These notes report only estimates from a machine-learned model of what the named methods would give, not calculations or measurements. Some random noise has been added.

The ML-estimated r2SCAN number for the interface segregation energy (lowest-energy interface site minus semiconductor bulk site) of Ti at an interstitial site at the boundary between Si(100) and a film of LaSn3 (remark: an idealized interface) is -1.67 eV.
With the ML-estimated HSE06 functional, the binding energy (positive if they attract) (between neutral defects) for a pair made of Ru replacing Ge and a Zn interstitial in zinc blende Si₀.₅Ge₀.₅ (F4̄3m, long-range-ordered alloy) works out to 1.8 eV.
Note that the ML-estimated r2SCAN film-substrate work of separation (including relaxation, with the impurity remaining on the surface where it is more stable) for the TiN(001)/MgO(110) interface with Cl impurities at 2.7e14 cm⁻² (remark: not checked against measurements) is 0.4 J/m2.
Evaluating the segregation energy (minimum dopant energy over interface sites minus its energy within the semiconductor) for C at a site normally held by Si at the Gd3Si5/Si(110) interface (remark: an idealized interface) with ML-estimated r2SCAN gives about -1.5 eV.
Going by ML-estimated HSE06, the binding energy (positive means attraction) for neutral pair from neutral constituents for Na on Sr's site next to interstitial Ta in tetragonal SrTiO3 (I4/mcm) should be about 5.1 eV.
Next is a Br_O-Hf_i pair in B1 MgO, where ML-estimated HSE06 puts the binding energy (positive if they attract) (between neutral defects) at 0.4 eV.
